# Properties predicted by machine learning for known or invented materials

Compound & Space group & Theory & Remark & Predicted band gap [eV] \\
\hline
Sc21BiTe6 & Pmma & ML-r2SCAN & - & 0.0 \\
Hf3Th2Ti5Br10N10 & Pmm2 & ML-r2SCAN+rVV10 & - & 1.2 \\
HoKP$_{4}$O$_{12}$ & C2/c, No. 15 & ML-r2SCAN & 4f levels left out & 6.5 \\
KU(BO3)2 & R-3 & ML-r2SCAN+U & - & 2.7 \\